Machine-learning estimates, not calculations

{"compound": "HoTe (100)/FeAs₂ (010)", "method": "surrogate r2SCAN+rVV10", "remark": "this method failed a lab check: work of separation", "work of separation (WoS) [J m⁻²]": 1.14}
{"compound": "TiB₂ (0001)/BeO (10-10)", "method": "surrogate r2SCAN+rVV10", "remark": "this method failed a lab check: work of separation", "work of separation (WoS) [J m⁻²]": 1.98}
{"compound": "V₃Sb (110)/AuSn₄ (110)", "method": "surrogate r2SCAN+rVV10", "work of separation (WoS) [J m⁻²]": 3.58}
{"compound": "Ag(111) on YSi(010) (CrB structure)", "method": "surrogate r2SCAN+rVV10", "remark": "this method has passed no lab check, and failed one on pairs that react", "interfacial cleavage energy [J m⁻²]": 1.82}
{"compound": "Bi₄Se₃ (0001)/TbHg (110)", "method": "surrogate r2SCAN+rVV10", "work of separation (WoS) [J m⁻²]": 1.85}
{"compound": "Fd-3m MgCu2(100) on Immm K2PtS2(001)", "method": "surrogate r2SCAN+rVV10", "remark": "this method failed a lab check: work of separation", "work of separation (WoS) [J m⁻²]": 0.92}
{"compound": "HgIn (10-14)/As₂Te₃ (100)", "method": "surrogate r2SCAN+rVV10", "remark": "this method failed a lab check: work of separation", "work of separation (WoS) [J m⁻²]": 0.63}
{"compound": "Fddd TiSi2(010) on P63/mmc Ru(0001)", "method": "surrogate r2SCAN+rVV10", "work of separation (WoS) [J m⁻²]": 4.6}
{"compound": "CuAl₂ (101)/RbBr (100)", "method": "surrogate r2SCAN+rVV10", "remark": "this method failed a lab check: work of separation", "work of separation (WoS) [J m⁻²]": 0.26}
{"compound": "P63/mmc La(0001) on P-3m1 MgI2(01-11)", "method": "surrogate r2SCAN+rVV10", "remark": "this method failed a lab check: work of separation", "work of separation (WoS) [J m⁻²]": 0.83}
{"compound": "In (101)/baryte-structured BaSO₄ (100) stack", "method": "surrogate r2SCAN+rVV10", "remark": "this method failed a lab check: a work of adhesion's change between two substrates", "interfacial cleavage energy [J m⁻²]": 0.4}
{"compound": "HoHg (110)/ZrSe₃ (001)", "method": "surrogate r2SCAN+rVV10", "remark": "this method failed a lab check: work of separation", "work of separation (WoS) [J m⁻²]": 1.99}
{"compound": "Pnma PbCl2(101) on R-3m CuGaO2(01-12)", "method": "surrogate r2SCAN+rVV10", "work of separation (WoS) [J m⁻²]": 0.56}
{"compound": "CuAu (101)/Sn-terminated 211 MAX-structured Zr₂SnC (0001) stack", "method": "surrogate r2SCAN+rVV10", "remark": "this method has passed no lab check, and failed one on pairs that react", "interfacial cleavage energy [J m⁻²]": 2.25}
{"compound": "Ca₃Ti₂O₇ (110)/LuPO₄ (110)", "method": "surrogate r2SCAN+rVV10", "work of separation (WoS) [J m⁻²]": 0.98}
{"compound": "WSi₂ (001)/Ti₉Se₂ (100)", "method": "surrogate r2SCAN+rVV10", "work of separation (WoS) [J m⁻²]": 4.45}